# Predictions of a model fitted to DFT for real and hypothetical materials (not calculations)

Ag3 Ca2 O6 Pt1 (C2/m) by ML-DFT (r2SCAN) => mean acoustic wave velocity 2.31 km s⁻¹
La3 Se4 Zr2 (C2/m) by ML-DFT (r2SCAN) => mean acoustic wave velocity 2.64 km s⁻¹
LaScTa11Al4Ga2 (C2/m) by ML-DFT (r2SCAN) => mean acoustic wave velocity 2.54 km s⁻¹
BaNi2P3 (P21/c) by ML-DFT (r2SCAN) => mean acoustic wave velocity 2.78 km s⁻¹
Mg1 O9 Si4 (P321) by ML-DFT (r2SCAN) => mean acoustic wave velocity 4.84 km s⁻¹
Ir1 Sr1 Zn4 (Amm2) by ML-DFT (r2SCAN) => mean acoustic wave velocity 2.20 km s⁻¹
Pd1 Rh5 (Cmmm) by ML-DFT (r2SCAN) => mean acoustic wave velocity 3.66 km s⁻¹
C10H8F3MgN4O (P-1) by ML-r²SCAN+rVV10 => mean acoustic wave velocity 2.33 km s⁻¹
Si1 Te4 Y5 (I4/m) by ML-DFT (r2SCAN) => mean acoustic wave velocity 2.78 km s⁻¹
Bi1 Cu1 Se1 (Pbcn) by ML-DFT (r2SCAN) => mean acoustic wave velocity 1.64 km s⁻¹
Pd2 Sc5 Se8 Y5 (P-4m2) by ML-DFT (r2SCAN) => mean acoustic wave velocity 3.02 km s⁻¹
Cu1 Ni1 Sc1 (I4mm) by ML-DFT (r2SCAN) => mean acoustic wave velocity 2.75 km s⁻¹
Si4H6As6O3 (C2/c) by ML-r²SCAN+rVV10 => mean acoustic wave velocity 1.88 km s⁻¹
Co5 Ga1 Ti4 (P4/mmm) by ML-DFT (r2SCAN) => mean acoustic wave velocity 4.02 km s⁻¹
Fe1 Tc1 Zr4 (P4/mcc) by ML-DFT (r2SCAN) => mean acoustic wave velocity 2.05 km s⁻¹
Bi2 Nb1 Sb1 (Pccm) by ML-r²SCAN+rVV10 => mean acoustic wave velocity 1.67 km s⁻¹
Ca4 Fe3 O18 Sr2 W3 (P3) by ML-r²SCAN+U => mean acoustic wave velocity 3.48 km s⁻¹
caesium fluoride (Pbcm) by ML-r²SCAN+rVV10 => mean acoustic wave velocity 1.60 km s⁻¹
C3 Cr2 Mo2 (R-3m) by ML-DFT (r2SCAN) => mean acoustic wave velocity 4.79 km s⁻¹
Au2 Mg2 Pb3 Sn1 (P4/mmm) by ML-DFT (r2SCAN) => mean acoustic wave velocity 1.22 km s⁻¹
As1 Cu3 Mg4 (R-3m) by ML-DFT (r2SCAN) => mean acoustic wave velocity 2.76 km s⁻¹
B2 Er1 Ni3 Rh3 Ti1 (R-3m) by ML-DFT (r2SCAN) => mean acoustic wave velocity 3.22 km s⁻¹
Ga1 Mg6 Si2 (P-3m1) by ML-DFT (r2SCAN) => mean acoustic wave velocity 4.03 km s⁻¹
As2CSSe (P3m1) by ML-r²SCAN+rVV10 => mean acoustic wave velocity 2.39 km s⁻¹
Cd4PTe2I (Pmn21) by ML-r²SCAN+rVV10 => mean acoustic wave velocity 1.64 km s⁻¹
Ba6YScI2O12 (P21) by ML-DFT (r2SCAN) => mean acoustic wave velocity 2.72 km s⁻¹
Al4 La2 Sc1 Zn3 (I4/mcm) by ML-DFT (r2SCAN) => mean acoustic wave velocity 3.43 km s⁻¹
Ba3LaSi2Pt4 (P4/mbm) by ML-DFT (r2SCAN) => mean acoustic wave velocity 1.67 km s⁻¹
Al3 Rh2 Y2 (C2/m) by ML-DFT (r2SCAN) => mean acoustic wave velocity 3.27 km s⁻¹
In2 Li3 O1 Po1 Te9 (P-6m2) by ML-DFT (r2SCAN) => mean acoustic wave velocity 1.62 km s⁻¹
As1 Cr1 Pt1 (P-62m) by ML-DFT (r2SCAN) => mean acoustic wave velocity 2.16 km s⁻¹
Pt2 W1 Y4 (R-3m) by ML-DFT (r2SCAN) => mean acoustic wave velocity 2.20 km s⁻¹